ML estimates for real and hypothetical materials (not first-principles results)

With an ML model of the study of adsorption in HSE06+D4 (starting from r2SCAN's structures), we obtain for the (11-20) surface of GdSi6Ni5W7 in R-3 an adsorption energy E_ads of CH3 calculated using HSE06 with the D4 dispersion correction of -0.30 eV. Calculations on an orthorhombic CaMgMo6S8(010) slab in Pmc21 with an ML model of the study of adsorption in HSE06 (starting from r2SCAN's structures) yield an adsorption energy E_ads of CO calculated with the HSE06 hybrid functional of -0.92 eV. With ML-RPBE, we obtain for a rhombohedral Al5Hf3(11-20) slab in R3m a RPBE-calculated hydrogen adsorption energy ΔE_H* of -0.70 eV. With ML-RPBE, we obtain for a monoclinic La7V16Pt32(10-1) slab in Cm a RPBE-calculated hydrogen adsorption energy ΔE_H* of -0.58 eV. With an ML model of the study of adsorption in HSE06 (starting from r2SCAN+rVV10's structures), we obtain for a monoclinic V6Y5Se(10-1) slab in C2/m an adsorption energy E_ads of CO calculated with the HSE06 hybrid functional of -3.07 eV. With ML-r2SCAN, we obtain for a trigonal Sc3NbGaGeC4(01-13) slab in P-3m1 a r²SCAN adsorption energy of H of -0.77 eV. With ML-RPBE, we obtain for a hexagonal Nb12Pt5Rh5Au4(10-10) slab in P6mm a RPBE-calculated sulfur adsorption energy ΔE_S* of -2.76 eV. Calculations on an orthorhombic CoAl2Ge(100) slab in Cmce with ML-RPBE yield a RPBE adsorption energy of OH of -0.98 eV. Calculations on the (0001) surface of ThNiAl in P-62m with an ML model of the study of adsorption in HSE06+D4 (starting from r2SCAN's structures) yield a HSE06-D4 Ead of H of -0.99 eV. Calculations on a monoclinic P5CoBa10Te7(130) slab in Cm with an ML model of the study of adsorption in HSE06 (starting from r2SCAN's structures) yield an adsorption energy E_ads of HCOO calculated with the HSE06 hybrid functional of -2.05 eV. With an ML model of the study of adsorption in HSE06+D4 (starting from r2SCAN+rVV10's structures), we obtain for a rhombohedral Cs4Y3NpS8(01-15) slab in R-3m a HSE06-D4 Ead of O of -0.04 eV. Calculations on an orthorhombic Ba3B(001) slab in Pnma with ML-RPBE yield a RPBE-calculated hydrogen adsorption energy ΔE_H* of -0.57 eV. Calculations on the (10-10) surface of LaPt in P63/mmc with ML-RPBE yield a RPBE-calculated hydrogen adsorption energy ΔE_H* of -0.41 eV. Calculations on an orthorhombic AuOs2O4(100) slab in Pnma with ML-r2SCAN yield a DFT-r2SCAN NH3 adsorption energy of -1.51 eV. With an ML model of the study of adsorption in HSE06+D4 (starting from r2SCAN+rVV10's structures), we obtain for a cubic VFeCoGa(210) slab in F-43m an adsorption energy E_ads of CO calculated using HSE06 with the D4 dispersion correction of -2.40 eV. With an ML model of the study of adsorption in HSE06 (starting from r2SCAN's structures), we obtain for a trigonal K2Li4TlCu2Te6(11-20) slab in P3m1 an E_ads(H) from HSE06 of -0.07 eV. With ML-RPBE, we obtain for a trigonal Bi5CoPd10Au7(0001) slab in P3m1 a RPBE-calculated hydrogen adsorption energy ΔE_H* of 0.20 eV. Calculations on a monoclinic Cs2Mn(SO4)2·6H2O(100) slab in P21/c with an ML model of the study of adsorption in HSE06 (starting from r2SCAN's structures) yield an adsorption energy E_ads of CO calculated with the HSE06 hybrid functional of -0.10 eV. Calculations on a monoclinic Y4AgSe2S(001) slab in P2/m with ML-BEEF-vdW, on RPBE's structures yield a BEEF-vdW hydrogen adsorption energy E_ads of -0.74 eV. Calculations on the (010) surface of VGeSi in Cmcm with an ML model of the study of adsorption in HSE06 (starting from r2SCAN's structures) yield an E_ads(H) from HSE06 of -0.01 eV. With an ML model of the study of adsorption in HSE06 (starting from r2SCAN's structures), we obtain for a tetragonal Ti3Co2Ga(203) slab in P4/mmm an E_ads(O) from HSE06 of -2.81 eV. Calculations on a tetragonal Hf2IrHg(112) slab in P4/nmm with ML-r2SCAN yield a r²SCAN adsorption energy of S of -3.10 eV. Calculations on the (0001) surface of LaAu3 in P63/mmc with ML-RPBE yield a RPBE-calculated nitrogen adsorption energy ΔE_N* of 1.03 eV. Calculations on an orthorhombic LaZr7Pd6Pt2(001) slab in Pmm2 with ML-RPBE yield a RPBE adsorption energy of CH3 of 0.48 eV. Calculations on a hexagonal Nb2CuGa3(11-20) slab in P63/mmc with an ML model of the study of adsorption in HSE06 (starting from r2SCAN's structures) yield an E_ads(H) from HSE06 of -0.74 eV. With ML-RPBE, we obtain for an orthorhombic Y4Sb3Te(110) slab in Pmmm a RPBE-calculated oxygen adsorption energy ΔE_O* of -0.83 eV. Calculations on a trigonal Zn2InN(20-21) slab in P3 with ML-r2SCAN yield a DFT-r2SCAN H2O adsorption energy of -0.50 eV. Calculations on an orthorhombic Hf4CN(011) slab in Imma with ML-RPBE yield a RPBE-calculated hydrogen adsorption energy ΔE_H* of -1.19 eV. With ML-r2SCAN, we obtain for a rhombohedral PtSi(01-12) slab in R-3m a DFT-r2SCAN H2O adsorption energy of -0.77 eV. Calculations on the (110) surface of La2Cu2Tl in P4/mbm with an ML model of the study of adsorption in HSE06+D4 (starting from r2SCAN's structures) yield a HSE06-D4 Ead of S of -3.23 eV. With ML-RPBE, we obtain for a hexagonal Nb4CuS8(0001) slab in P63/mmc a RPBE-calculated oxygen adsorption energy ΔE_O* of 1.86 eV. Calculations on the (0001) surface of B3Ti in P-6m2 with ML-RPBE yield a RPBE-calculated chlorine adsorption energy ΔE_Cl* of -1.66 eV.